Learned estimates of DFT results for possibly hypothetical materials (not simulated directly)

When Nb₂Sc₃Mg₂ (space group Ama2) is calculated with ML-DFT (r2SCAN), the Drude plasma energy ħΩ_p is 2.19 eV.

When Al migration by the interstitial mechanism in Al2S3 (space group R-3c) (charge: 3, path: the easiest) is calculated with ML-HSE06 on a learned potential's paths, the migration barrier is 1.58 eV.

We ran ML-r2SCAN+rVV10 on CdNaCl₃ (space group P1̄) and found that its hole effective mass m_h* is 3.6 m_0.

When amorphous Ga–Te–Se (7 at.% Ga, 32 at.% Te and 61 at.% Se) is calculated with ML-r2SCAN+rVV10 (remark: a learned potential made the glass), the Young's modulus is 17.1 GPa.

We ran ML-r2SCAN+rVV10 on cubic ScAl₃(110) on top of orthorhombic GeAsSe(001), lattice match 2 (remark: this method failed a lab check) and found that its W_sep is 1.25 J/m^2.

When an In atom occupying a Sb lattice site in Ca₆Sb₂AsP (space group P2₁/c) is calculated with ML-r2SCAN+rVV10 with HSE06 band edges (remark: further charges may be stable), the (0/-) acceptor level above the valence band is 0.88 eV.

We ran ML-r2SCAN+rVV10 with HSE06 band edges on P212121 As2O5(101) on I-42d CuGaS2(110) and found that its valence-band edge of As₂O₅ above that of CuGaS₂ is -2.62 eV.

When NbNi₂O₅ (space group P1̄) is calculated with ML-r2SCAN+U, the hole effective mass m_h* is 4.9 m_0.

We ran ML-DFT (r2SCAN) on amorphous Si₀.₅₄Zn₀.₂₅Zr₀.₂₁Ox (remark: a learned potential made the glass) and found that its static k value is 8.4.

We ran ML-DFT (r2SCAN) on ZnLa₂BaO₅ (space group I4/mcm) (temperature: 300) and found that its isotopically pure average lattice thermal conductivity at room temperature (r2SCAN, BTE) is 2.43 W/mK.

We ran ML-DFT (r2SCAN) on Sn₁₂PaCa₃ (space group P4/mmm) and found that its estimated band-gap energy is 0.00 eV.

When NbIr₂Sr₃KO₁₂(101̄) (space group P1) is calculated with ML-DFT (r2SCAN), the E_surf is 0.86 J/m^2.

When Br on O's site in BeO (space group P42/mnm) is calculated with ML-r2SCAN with HSE06 band edges (remark: further charges may be stable), the (+/0) donor level above the valence band is 7.30 eV.

When HfPd₂Br₆ (space group R3̄) is calculated with ML-r2SCAN+rVV10, the electron effective mass m* is 4.0 m_0.

When amorphous In0.6Y0.4O0.91N0.39 on GaN is calculated with ML-r2SCAN with hybrid band edges (remark: a learned potential made the glass; this method failed a lab check), the electron barrier height is -0.99 eV.

We ran ML-DFT (r2SCAN) on NiHf₃N (space group Cmcm) and found that its electron-phonon resistivity at 300 K is 47 micro-ohm cm.